Estimates, from a fitted model

compound | ML-estimated bandgap [eV]
Rb4CuSb2Cl12 | 1.3
Sc12Ta2InPS19 | 1.0
Ge3As2 | 0.78
Rb3CaGeSb3 | 0.9
Cs1.97Li0.03O | 1.7
Zr0.94Hf0.06Cl3 | 1.3
Nd0.96Eu0.04SeF (space group P4/nmm) | 2.1
LiAlS2 | 4.8